Surrogate-model predictions for materials that may not exist (not calculations)

Task: estimate the ML-r2SCAN+rVV10 result for Se10F5BrO3 [P-1].
Answer: hole mass 3.2 m₀

Task: estimate the ML-r2SCAN, averaged at 300 K, over all directions result for monoclinic Ba1 N3 Re1 [C2/c].
Answer: mean hole effective mass mh* 5 m₀

Task: estimate the ML-r2SCAN+rVV10 result for tetragonal B12 Br2 H36 Sb4 W1 [I-42m].
Answer: hole mass 17 m₀

Task: estimate the ML-r2SCAN+rVV10 result for trigonal Cl6 K1 Rb1 Th1 [P-31c].
Answer: hole mass 18 m₀

Q: What does ML-r2SCAN give for K2RbPa3Sn3O15 [P-1]?
A: The hole mass is 5 m₀.

Task: estimate the ML-r2SCAN result for rhombohedral Os1 Ru6 Si8 Te1 [R3].
Answer: hole mass 0.6 m₀

Task: estimate the ML-r2SCAN+U result for Na4FeNbO6 [C2].
Answer: hole mass 12 m₀

Task: estimate the ML-r2SCAN+rVV10 result for monoclinic Hg2 Pb1 Se4 Th1 [P2/m].
Answer: hole mass 0.4 m₀

Q: What does ML-r2SCAN+rVV10 give for triclinic Cl10 La3 Te4 Zr3 [P1]?
A: The hole mass is 4 m₀.

Task: estimate the ML-r2SCAN result for rhombohedral Ca9 Lu2 O24 Si6 [R-3].
Answer: hole mass 11 m₀

Q: What does ML-r2SCAN+U give for triclinic Co1 Mn2 O12 P3 [P-1]?
A: The hole mass is 3 m₀.

Q: What does ML-r2SCAN+rVV10 give for triclinic C16H12Cl2O2S [P-1]?
A: The hole mass is 9 m₀.

Q: What does ML-r2SCAN give for tetragonal Al1 Cu1 S7 Si2 Sr1 [I-42d]?
A: The hole mass is 5 m₀.

Task: estimate the ML-r2SCAN result for orthorhombic K3 Mg2 O6 Sb1 [C222_1].
Answer: hole mass 5 m₀

Task: estimate the ML-r2SCAN result for rhombohedral Ga6 In7 P14 Sb1 [R3].
Answer: hole mass 0.7 m₀

Task: estimate the ML-HSE06 with spin-orbit coupling where it matters, averaged at 300 K, over all directions result for Zn2NCl [Pna21].
Answer: average effective mass of holes with the HSE06 hybrid functional 2.0 m₀

Task: estimate the ML-r2SCAN result for monoclinic Bi1 K2 Nd1 O4 [P2/m].
Answer: hole mass 1.1 m₀

Task: estimate the ML-r2SCAN+rVV10 result for orthorhombic C6H8N2NiO4S [Cmcm].
Answer: hole mass 4 m₀

Task: estimate the ML-r2SCAN result for tetragonal ordered Sr0.5Ca0.5GeP2 [I-4].
Answer: hole mass 0.4 m₀

Q: What does ML-r2SCAN give for Cu3MoO6 [P21/c]?
A: The hole mass is 6 m₀.

Q: What does ML-r2SCAN+U give for trigonal Ac1 Mo1 O8 P2 [P-3]?
A: The hole mass is 8 m₀.

Q: What does ML-r2SCAN+rVV10 give for rhombohedral K3 Np3 S8 Zr1 [R-3m]?
A: The hole mass is 1.1 m₀.

Task: estimate the ML-r2SCAN+rVV10 result for triclinic H4 O4 P2 Zn1 [P1].
Answer: hole mass 3 m₀

Task: estimate the ML-r2SCAN result for AcTaWO7 [P42/mnm].
Answer: hole mass 2.9 m₀